Estimates, from a fitted model

For each compound: ML-estimated optical dielectric constant; ML-estimated E_g [eV]; ML-estimated bulk modulus [GPa]; ML-estimated volume per atom [Å³ per atom]; ML-estimated formation enthalpy [eV/atom]
Sr6Hg3TeS8 | 5.8 2.16 47 26.7 -1.63
V₇RbO₁₈ | 4.89 2.04 63 13.19 -2.37
RhTlSe₂ (space group C2/c) | 13.9 0.43 50 22.2 -0.44
Ca₀.₆₃Pr₁.₃₇CoO₄ (space group I4/mmm) | 5.0 1.45 140 12.47 -2.86
RhFe₄N₁₂ (space group Im-3) | 10.4 1.31 140 10.26 0.30
Mn₂YO₄ (space group Fd-3m) | 4.93 1.44 140 11.88 -2.73
GaScO₃ | 3.87 4.93 200 10.99 -3.11
La₄Se₃S₄ | 8.1 1.68 69 25.1 -2.24
Ba2Mg2Fe12S22 | 8.7 0.50 47 20.3 -0.83
SeF6 | 1.92 6.77 6.9 14.77 -1.62
SmNaSiO₄ | 3.06 6.19 100 12.90 -3.29
MnAs₂H₁₂ | 3.52 4.29 13 10.87 0.12
Al₄Cs₉F₂₁ | 2.00 9.34 26 20.0 -3.50
Dy₂Zr₂O₇ pyrochlore | 4.23 4.77 170 13.15 -3.84
RuMnO₃ | 9.9 0.83 180 10.63 -1.53
VSr₂H₃N₄ | 4.62 2.37 57 12.65 -0.83
InO | 5.4 1.75 90 17.51 -1.59
Rh₂SrF₈ | 2.76 2.86 47 13.47 -2.45
B0.64Tl0.117In0.013Ga0.23N (space group P63mc) | 4.80 3.61 190 9.78 -0.77
Bi2MnO6Zn | 6.5 1.64 120 12.45 -1.54
Fe₈MgBa₂O₁₅ | 4.41 2.24 110 13.38 -2.06
CdB₂S₄ | 5.5 3.48 55 18.00 -0.59
PCl₅ | 3.29 3.66 7.5 28.0 -0.75
Mn₀.₂Sb₀.₈O₂ | 4.21 2.55 120 12.05 -1.65